Approximate values from a learned model for materials that may not exist (not calculations):

## SrSiVO6 (space group P312, #149)
ML-r²SCAN results
zero point energy: 73.3 meV/atom

## ZrTi2O (space group P4/nmm)
ML-r²SCAN results
zero point energy: 47.3 meV/atom

## MnSe(AsO4)2 (space group I-4m2, #119)
ML-r2SCAN+U results
zero point energy: 73.6 meV/atom

## Li3SnF6 (space group R-3, #148)
ML-r2SCAN+rVV10 results
zero point energy: 50.8 meV/atom

## Ge3B2Si3O12 (space group Ia-3d, #230)
ML-r2SCAN+U results
zero point energy: 95 meV/atom

## Ca3Be2PN5 (space group P-3m1)
ML-r²SCAN results
zero point energy: 87 meV/atom

## AgIF4 (space group P2_1/c, #14)
ML-r2SCAN+rVV10 results
zero point energy: 38.8 meV/atom

## Nb4V2Co2CuO18 (space group P-1, #2)
ML-r²SCAN results
zero point energy: 70.2 meV/atom

## Y7O12 (space group R-3, #148)
ML-r²SCAN results
zero point energy: 55.3 meV/atom

## Cs2PbAs2O6 (space group P-3m1, #164)
ML-r²SCAN results
zero point energy: 50.6 meV/atom

## Li3Zn4SbS8 (space group P-4)
ML-r²SCAN results
zero point energy: 42.3 meV/atom

## NiMnGa2O6 (space group P2_1/c, #14)
ML-r2SCAN+U results
zero point energy: 73.2 meV/atom

## MoIr (space group Pmma, #51)
ML-r²SCAN results
zero point energy: 31.1 meV/atom

## ZrTa2Ge (space group P4/nmm, #129)
ML-r²SCAN results
zero point energy: 28.5 meV/atom

## NdIn3(BO3)4 (space group C2/c, #15)
ML-r²SCAN results
zero point energy: 95 meV/atom

## Ge2AsTe2 (space group Pbcn, #60)
ML-r2SCAN+rVV10 results
zero point energy: 23.9 meV/atom

## Li5Cd4In2VS12 (space group P-4, #81)
ML-r²SCAN results
zero point energy: 40.9 meV/atom

## Mg3ZnSi2Sb8 (space group P1, #1)
ML-r2SCAN+rVV10 results
zero point energy: 29.6 meV/atom

## Li4Mn3Ti5O16 (space group Pnnn, #48)
ML-r2SCAN+U results
zero point energy: 71.7 meV/atom

## MgCo14Si21 (space group R3m, #160)
ML-r²SCAN results
zero point energy: 54.2 meV/atom

## Sr2ThAs2Se (space group P-3m1, #164)
ML-r2SCAN+rVV10 results
zero point energy: 23.2 meV/atom

## Ge3SeS6 (space group R-3m, #166)
ML-r2SCAN+rVV10 results
zero point energy: 40.6 meV/atom

## Ag2CuZrO6 (space group P2_1/c, #14)
ML-r2SCAN+U results
zero point energy: 59.6 meV/atom

## RbV3O8 (space group P2_1/m, #11)
ML-r²SCAN results
zero point energy: 73.5 meV/atom